Estimates for ideal, clean interfaces

We ran surrogate r²SCAN+rVV10 on Ni₃Sn₄(001) on top of AgInO₂(011̄2) (remark: this method failed a lab check: work of separation) and found that its work of separation is 1.19 J m⁻².
When the Cu₃Au(111)/Ta₂B(101) interface is calculated with surrogate r²SCAN+rVV10 (remark: this method has passed no lab check, and failed one on pairs that react), the work of separation is 3.98 J m⁻².
When Ti₂GaC(0001) on top of Ho(101̄0) is calculated with surrogate r²SCAN+rVV10, the work of separation is 3.11 J m⁻².
When NbRu(101) on top of Hf₅Te₄(100) is calculated with surrogate r²SCAN+rVV10, the work of separation is 1.81 J m⁻².